These calculated values have been blurred a little, so none is exact.

Entry for I4/mcm W5Si3(101) on R-3c GaF3(01-12) (remark: this method failed a lab check: work of separation): approximate r²SCAN+rVV10 work of separation = 1.63 J/m2.
Here the association energy (> 0 is attractive) for EF at midgap for a defect pair of Cd substituting for Ga and Mg substituting for Ga (Cd_Ga–Mg_Ga) in GaP is given by approximate HSE as -0.60 eV.
Approximate r²SCAN puts the lowest energy found relative to the nearest-neighbour configuration for defects 4.4 Å apart in charge state -1 for a defect pair of Mg substituting for Si and P substituting for C (Mg_Si–P_C) in 4H-SiC at about 0.44 eV.
At the approximate HSE level, the (+/0) donor level above the valence band for a defect pair of P substituting for N and the N self-interstitial (P_N–N_i) in GaN is 2.10 eV.
Approximate HSE association energy (> 0 is attractive) for (S_Ge-O_i)• formed from S_Ge• + O_i× for S on Ge's site next to interstitial O in diamond-cubic Ge (Fd-3m): about 0.23 eV.
Question: For Li as an interstitial at the interface of Si on Si0.75Ge0.25(001) (1.66×10¹⁴ per cm²) (remark: the alloy is an ordered stand-in), what is the impurity segregation energy (interface minus bulk Si0.75Ge0.25) in approximate HSE? Answer: about 0.0 eV.
